Surrogate-model predictions

{"formula": "tungstenite (WS2)", "sg": "P63/mmc", "case": "B substituting for W as a nearest neighbour of P occupying one W site", "xc": "estimated HSE06", "binding energy (positive if they attract) (Fermi level at mid-gap) [eV]": -0.29}
{"formula": "bixbyite In2O3", "case": "one Be atom in an interstitial position in the first coordination shell of Ga at a site normally held by O", "xc": "ML-predicted HSE06", "pair binding energy (Ga_O(+5) + Be_i(+2) → Ga_O–Be_i(+7)) [eV]": -2.33}